Surrogate-model predictions

Task: estimate the ML-r2SCAN+rVV10 result for monoclinic Gd3BiO3(100) with a cubic NiMnSb(100) overlayer (remark: this method failed a lab check: work of separation).
Answer: work of separation 1.77 J/m²